Machine-learning estimates, not calculations

Task: estimate the ML-predicted r²SCAN+rVV10 result for Fm-3m NbC(100) deposited on Pnma PdGe(111).
Answer: work of separation 1.73 J/m²

Q: What does ML-predicted r²SCAN+rVV10 give for P63/mmc Zr(10-10) on P213 CoSi(100)?
A: The work of separation is 4.11 J/m².

Q: What does ML-predicted r²SCAN+rVV10 give for P42/mnm CoF2(101) on I41/a BaMoO4(101)?
A: The work of separation is 0.73 J/m².

Task: estimate the ML-predicted r²SCAN+rVV10 result for P-6m2 MoP(10-11) deposited on Fm-3m MgO(100) (remark: this method failed a lab check: work of separation).
Answer: work of separation 0.97 J/m²

Task: estimate the ML-predicted r²SCAN+rVV10 result for Pm-3m HoTl(111) on Fm-3m Mg2Sn(111) (remark: this method failed a lab check: work of separation).
Answer: work of separation 1.4 J/m²

Q: What does ML-predicted r²SCAN+rVV10 give for P42/mnm SnO2(100) deposited on P4/nmm SrHBr(001)?
A: The work of separation is 0.33 J/m².

Task: estimate the ML-predicted r²SCAN+rVV10 result for P63/mmc Zr(10-11) on Fm-3m Au(111).
Answer: work of separation 3.75 J/m²

Task: estimate the ML-predicted r²SCAN+rVV10 result for Fm-3m Au(111) on P6/mmm YGa2(10-11).
Answer: work of separation 2.53 J/m²

Task: estimate the ML-predicted r²SCAN+rVV10 result for Pna21 MgGeN2(010) deposited on R-3m Ba3V2O8(0001).
Answer: work of separation 0.8 J/m²

Task: estimate the ML-predicted r²SCAN+rVV10 result for Pm-3m CoAl(100) deposited on P-4m2 AlInAs2(100) [zincblende (110)] (remark: this method failed a lab check: work of separation).
Answer: work of separation 3.63 J/m²

Q: What does ML-predicted r²SCAN+rVV10 give for Pb(111) on top of Ru-ended RuSi(111) (remark: this method has passed no lab check, and failed one on pairs that react)?
A: The work of separation is 2.02 J/m².

Task: estimate the ML-predicted r²SCAN+rVV10 result for Pm-3m VIr3(110) deposited on R-3m Bi2Te3(0001) (remark: this method failed a lab check: work of separation).
Answer: work of separation 2.19 J/m²

Task: estimate the ML-predicted r²SCAN+rVV10 result for P4mm PbTiO3(210) deposited on R-3m RbTbS2(10-14).
Answer: work of separation 1.27 J/m²

Task: estimate the ML-predicted r²SCAN+rVV10 result for Li(110) on top of Mo2C(110) (remark: this method has passed no lab check, and failed one on pairs that react).
Answer: work of separation 2.45 J/m²

Task: estimate the ML-predicted r²SCAN+rVV10 result for Au(001) on SiO2(111) (α-cristobalite structure) (remark: this method failed a lab check: a work of adhesion's change between two substrates).
Answer: work of separation 0.68 J/m²

Q: What does ML-predicted r²SCAN+rVV10 give for P-6m2 NbN(10-12) deposited on P4/mmm SrNb4O6(001)?
A: The work of separation is 2.57 J/m².

Task: estimate the ML-predicted r²SCAN+rVV10 result for Fd-3m PrPt2(100) deposited on Pnma ZrPtGe(100).
Answer: work of separation 3.96 J/m²

Q: What does ML-predicted r²SCAN+rVV10 give for Pnma SnS(100) on I-42d AgAlSe2(103)?
A: The work of separation is 0.34 J/m².

Task: estimate the ML-predicted r²SCAN+rVV10 result for Fddd TiSi2(010) deposited on Fm-3m SrCl2(111) (remark: this method failed a lab check: work of separation).
Answer: work of separation 0.77 J/m²

Q: What does ML-predicted r²SCAN+rVV10 give for P63/mmc Ti2AlN(10-10) deposited on P42/mnm MgF2(110) (remark: this method failed a lab check: work of separation)?
A: The work of separation is 0.87 J/m².

Task: estimate the ML-predicted r²SCAN+rVV10 result for C2/m TaSb2(001) on Fm-3m ZrO2(111) (remark: this method failed a lab check: work of separation).
Answer: work of separation 1.71 J/m²

Task: estimate the ML-predicted r²SCAN+rVV10 result for P-3m1 Sb2Te(0001) deposited on Im-3m Cr(100).
Answer: work of separation 1.82 J/m²

Q: What does ML-predicted r²SCAN+rVV10 give for P-3m1 Co2AlSi2(0001) deposited on R3m KNO3(11-20) (remark: this method failed a lab check: work of separation)?
A: The work of separation is 0.57 J/m².

Task: estimate the ML-predicted r²SCAN+rVV10 result for Pm-3m HoRh(110) deposited on Pm-3m BaZrO3(110) (remark: this method failed a lab check: work of separation).
Answer: work of separation 1.74 J/m²

Q: What does ML-predicted r²SCAN+rVV10 give for P-62m TaN(10-10) on P-3m1 La2O3(0001) (remark: this method failed a lab check: work of separation)?
A: The work of separation is 2.46 J/m².

Q: What does ML-predicted r²SCAN+rVV10 give for NiAl(110) on top of Ga-ended Ti2GaC(0001) (remark: this method has passed no lab check, and failed one on pairs that react)?
A: The work of separation is 2.75 J/m².

Task: estimate the ML-predicted r²SCAN+rVV10 result for P42/mnm RuO2(110) deposited on Amm2 BaTiO3(100) (remark: this method failed a lab check: work of separation).
Answer: work of separation 1.71 J/m²

Task: estimate the ML-predicted r²SCAN+rVV10 result for Pm-3m YPt3(100) on Pnma BaCu2S2(100) (remark: this method failed a lab check: work of separation).
Answer: work of separation 2.44 J/m²

Q: What does ML-predicted r²SCAN+rVV10 give for I4/mmm In(110) deposited on Pm-3m FeNi3(100)?
A: The work of separation is 2.58 J/m².

Q: What does ML-predicted r²SCAN+rVV10 give for P42/mnm RuO2(100) on Cmc21 Ag2GeS3(100) (remark: this method failed a lab check: work of separation)?
A: The work of separation is 0.45 J/m².

Task: estimate the ML-predicted r²SCAN+rVV10 result for P6/mmm TiB2(10-11) deposited on I4/mmm In(001).
Answer: work of separation 1.78 J/m²

Q: What does ML-predicted r²SCAN+rVV10 give for Pnnm Pd2B(010) on I4/mmm Cs2HgO2(001) (remark: this method failed a lab check: work of separation)?
A: The work of separation is 0.46 J/m².